ordered Mg2.5Zn2.5Zr3Sc3 (R3) by ML-r2SCAN => K_0 71 GPa